Compound  Space group  Case  Method  Remark  Result
Al₇Ta₄Ti₂  C2/m, No. 12  -  ML-DFT-r2SCAN  -  ΔEf -0.33 eV atom⁻¹
RuO₂(101) [P4₂/mnm] contact on ScAlN₂(110) [Pmc2₁] [wurtzite (10-10)]  -  -  ML-r2SCAN+rVV10 with HSE06 band edges  this method failed a lab check  φBn 2.93 eV
a-Ge₃₉S₃₉Sb₂₂  -  -  ML-r2SCAN with HSE06's shift  a learned potential made the glass; this method failed a lab check  predicted Tauc band gap 0.58 eV
a-Ge₃₅Se₅₈Si₇  -  -  ML-r2SCAN+D3  a learned potential made the glass  E_form -0.21 eV atom⁻¹
N₁₅ScSr₂Ti₁₂  Immm, No. 71  -  ML-DFT-r2SCAN  -  modulus of rigidity 148 GPa
ZrS₃ monolayer in contact with ZrSiSe  -  -  ML-r2SCAN+rVV10  -  work per unit area to rigidly separate the interface 0.30 J m-2
SnOS  P213  -  ML-DFT-HSE06  -  high-frequency dielectric constant 5.90
a-Y₀.₄₇Al₀.₃₈Si₀.₁₅OxNy (N/(N+O) = 0.29)  -  -  ML-DFT-r2SCAN  a learned potential made the glass  E_form -2.80 eV atom⁻¹
ordered Ba₀.₄Sr₀.₆O  Immm, No. 71  oxygen diffusion via vacancies, ion charge: -2, path: the easiest  ML-r2SCAN on a learned potential's paths  -  migration energy 0.94 eV
Cl₃MoS₂  P2₁/c, No. 14  -  ML-r2SCAN+rVV10  -  predicted VBM–CBM gap 1.91 eV
HfNGe  P21/m  (113) surface  ML-DFT-r2SCAN  -  specific surface energy 1.19 J m-2
F₆Li₂Ti  P4₂/mnm, No. 136  -  ML-DFT-r2SCAN  -  static relative permittivity 8.8
HfO₃Sr  P6₃/mmc, No. 194  (101̄0)-oriented surface  ML-DFT-r2SCAN  -  IP 5.01 eV
Na₂O₉Zn₄  P3̄c1, No. 165  -  ML-r2SCAN, quasi-harmonic to first order  -  r²SCAN orientation-averaged coefficient of linear thermal expansion at 300 K 14.9 ppm/°C
MnMoN₂Ti₂  P4mm, No. 99  -  ML-DFT-r2SCAN  -  bulk modulus K 222 GPa
C₁₂Fe₇₃Pb₈Sb₇ amorphous alloy  -  -  ML-DFT-r2SCAN  a learned potential made the glass; the modulus is about 15% above a fully relaxed glass's  tensile modulus 103 GPa
triclinic CaO₅Si₂  -  lithium-on-calcium substitution (LiCa)  ML-DD-RSH-CAM  further charges may be stable  trap level Et − Ev (0/-1) 2.27 eV
face-centered cubic Pd  -  single ruthenium impurity atom  ML-DFT-r2SCAN  -  enthalpy of solution from the pure element 0.49 eV
a-Al₀.₆₁Hf₀.₂₇Si₀.₁₂OxNy (N/(N+O) = 0.08)  -  -  ML-r2SCAN with HSE06's shift  a learned potential made the glass; this method failed a lab check  predicted Tauc band gap 5.22 eV
B₆C₂F₁₂  R3̄, No. 148  -  ML-DFT-r2SCAN  -  hole eff. mass 16.3 m_0
ordered Mg₀.₂₅Cd₀.₅Zn₀.₂₅Te  I4̄, No. 82  lithium-on-zinc substitution (LiZn)  ML-DFT-HSE06  further charges may be stable  trap level Et − Ev (0/-1) 0.08 eV
O₄ThZr  P321, No. 150  at 300 K  ML-DFT-r2SCAN  -  isotopically pure lattice thermal conductivity 4.4 W/mK
NbPd₃(001) [I4/mmm] on TmNiSb(110) [F4̄3m]  -  -  ML-r2SCAN+rVV10  this method failed a lab check  work of separation 3.18 J m-2
Cu₂Se₄SiSr  P2₁2₁2, No. 18  -  ML-DFT-r2SCAN  -  hole eff. mass 0.85 m_0